## CaGeO3 in R-3, neutral Ca vacancy, Ca-rich
ML-DFT (r2SCAN) results
formation enthalpy: 10.07 eV

## InBN2 in Pna21, orthorhombic, neutral N vacancy (V_N), N-rich
ML-DFT (r2SCAN) results
formation enthalpy: 2.27 eV

## AlPt2 in I4/mcm, tetragonal, neutral Al vacancy (V_Al), Al-rich
ML-DFT (r2SCAN) results
formation enthalpy: 3.18 eV

## RuLa3N5 in I4/mcm, tetragonal, neutral N vacancy (V_N), N-rich
ML-DFT (r2SCAN) results
formation enthalpy: 0.21 eV

## PdCu3 in Pm-3m, cubic, neutral Cu vacancy (V_Cu), Cu-rich
ML-DFT (r2SCAN) results
formation enthalpy: 1.14 eV

## IrBa2SbO6 in Fm-3m, cubic, neutral O vacancy (V_O), O-rich
ML-DFT (r2SCAN) results
formation enthalpy: 3.35 eV

## WHgSr2O6 in P21/c, monoclinic, neutral W vacancy (V_W), W-rich
ML-DFT (r2SCAN) results
formation enthalpy: 14.10 eV

## Rh2V2C in R-3m, rhombohedral, neutral C vacancy (Vac_C), C-rich
ML-DFT (r2SCAN) results
formation enthalpy: 1.60 eV